Surrogate-model predictions

Task: estimate the ML-r²SCAN+rVV10 result for Nb(110) on HfSi(111) (FeB structure) (remark: this method has passed no lab check, and failed one on pairs that react).
Answer: W_sep 3.6 J m⁻²

Task: estimate the ML-r²SCAN+rVV10 result for La (001)/scheelite-structured CaWO4 (112) (remark: this method failed a lab check: a work of adhesion's change between two substrates).
Answer: W_sep 1.2 J m⁻²

Task: estimate the ML-r²SCAN+rVV10 result for cubic TiC (100)/orthorhombic Nb3B4 (001).
Answer: W_sep 3.5 J m⁻²

Q: What does ML-r²SCAN+rVV10 give for hexagonal PdTe (10-10)/hexagonal Ta2GaC (0001)?
A: The W_sep is 3.3 J m⁻².

Q: What does ML-r²SCAN+rVV10 give for tetragonal Nb3Si2 (110)/tetragonal Mo5Si3 (110)?
A: The W_sep is 4.5 J m⁻².

Task: estimate the ML-r²SCAN+rVV10 result for monoclinic Hf2Te (100)/CaF2-type NiSi2 (111).
Answer: W_sep 2 J m⁻²

Task: estimate the ML-r²SCAN+rVV10 result for cubic LuMg (110)/orthorhombic V3B4 (001).
Answer: W_sep 3.5 J m⁻²

Task: estimate the ML-r²SCAN+rVV10 result for PbFCl-type LaSF (001)/orthorhombic perovskite BaTiO3 (010).
Answer: W_sep 1.4 J m⁻²

Q: What does ML-r²SCAN+rVV10 give for monoclinic SrSiO3 (11-1)/t-HfO2 (001)?
A: The W_sep is 1.1 J m⁻².

Q: What does ML-r²SCAN+rVV10 give for NaCl-type InTe (110)/cubic GaN (110) (remark: this method failed a lab check: work of separation)?
A: The W_sep is 1.2 J m⁻².

Task: estimate the ML-r²SCAN+rVV10 result for tetragonal Ba3SiO5 (001)/rhombohedral KPrO2 (10-14).
Answer: W_sep 0.9 J m⁻²

Task: estimate the ML-r²SCAN+rVV10 result for Cu3Au(111) on B-ended VB2(0001) (aluminium diboride structure) (remark: this method has passed no lab check, and failed one on pairs that react).
Answer: W_sep 3.2 J m⁻²

Task: estimate the ML-r²SCAN+rVV10 result for MAX-phase Ti2GaN (0001)/tetragonal Y2BiO2 (103).
Answer: W_sep 2.7 J m⁻²

Q: What does ML-r²SCAN+rVV10 give for tetragonal MnGa (001)/CrB-type TaB (111)?
A: The W_sep is 4.3 J m⁻².

Q: What does ML-r²SCAN+rVV10 give for tetragonal Hf3Te2 (001)/face-centered cubic Rh (111)?
A: The W_sep is 1.5 J m⁻².

Task: estimate the ML-r²SCAN+rVV10 result for P63/mmc C(0001) on P4/mmm Ca3BN3(110) (remark: this method failed a lab check: work of separation).
Answer: W_sep 0.4 J m⁻²

Task: estimate the ML-r²SCAN+rVV10 result for P42/nmc ZrO2(001) on P4/nmm LaCuOSe(101).
Answer: W_sep 0.7 J m⁻²

Q: What does ML-r²SCAN+rVV10 give for hexagonal YB2 (10-11)/hcp Er (0001)?
A: The W_sep is 2.7 J m⁻².

Task: estimate the ML-r²SCAN+rVV10 result for WC-type ZrTe (10-10)/cubic YbHg (110).
Answer: W_sep 1.3 J m⁻²

Q: What does ML-r²SCAN+rVV10 give for orthorhombic ZnSb (100)/cubic BaO (100)?
A: The W_sep is 0.4 J m⁻².

Task: estimate the ML-r²SCAN+rVV10 result for Cmcm Pd3Te2(010) on P-4m2 Ga2AsP(100) [zincblende (110)] (remark: this method failed a lab check: work of separation).
Answer: W_sep 1 J m⁻²

Q: What does ML-r²SCAN+rVV10 give for CrSi2-type TaGe2 (0001)/body-centered cubic Na (111)?
A: The W_sep is 1.1 J m⁻².

Q: What does ML-r²SCAN+rVV10 give for hexagonal Nb4AlC3 (0001)/TaN (10-11) [P-6m2]?
A: The W_sep is 4.6 J m⁻².

Task: estimate the ML-r²SCAN+rVV10 result for Cmcm ZrGe2(010) on Cmcm Gd3NbO7(010) (remark: this method failed a lab check: work of separation).
Answer: W_sep 1 J m⁻²

Task: estimate the ML-r²SCAN+rVV10 result for P42/mnm MnF2(100) on F-43m ThNiSn(110).
Answer: W_sep 1.5 J m⁻²

Task: estimate the ML-r²SCAN+rVV10 result for P63/mmc NbSe2(0001) on P63mc CuI(10-10) (remark: this method failed a lab check: work of separation).
Answer: W_sep 0.2 J m⁻²

Task: estimate the ML-r²SCAN+rVV10 result for tetragonal BiOF (001)/cubic Cs2PbCl6 (100).
Answer: W_sep 0.2 J m⁻²

Task: estimate the ML-r²SCAN+rVV10 result for tetragonal Mo2N (101)/cubic Si (111) (remark: this method failed a lab check: work of separation).
Answer: W_sep 4.1 J m⁻²

Q: What does ML-r²SCAN+rVV10 give for orthorhombic Ru5Si3 (010)/InSe (0001) [P6_3/mmc] (remark: this method failed a lab check: work of separation)?
A: The W_sep is 0.8 J m⁻².

Q: What does ML-r²SCAN+rVV10 give for trigonal Sm2O2Se (01-11)/tetragonal SnO (001)?
A: The W_sep is 0.3 J m⁻².

Task: estimate the ML-r²SCAN+rVV10 result for tetragonal TiAl (101)/face-centered cubic Pd (100).
Answer: W_sep 4.9 J m⁻²

Q: What does ML-r²SCAN+rVV10 give for Na (110)/BN (0001) (layered boron nitride type) (remark: this method failed its lab check)?
A: The W_sep is 0.2 J m⁻².